crystal & symmetry & functional & remark & result \\
\hline
orthorhombic Co18In27Zr5(001) surface & C222, orthorhombic & ML-DFT (r2SCAN) & - & surface energy γ 1.1 J/m2 \\
SrHfxGe1−xO3 (x = 0.5)/SrGeO3 heterostructure, coherently strained to (001)-oriented BaSn0.75Ti0.25O3 & - & an ML model of a dielectric-dependent hybrid + spin-orbit coupling & this method failed a lab check & conduction-band edge of the second layer above that of the first layer -4.0 eV \\